Surrogate-model predictions for known or invented materials:

According to ML-r²SCAN+rVV10, Al3Ta4Se16 (#12) has a width of hyperbolic range of 0.191 eV.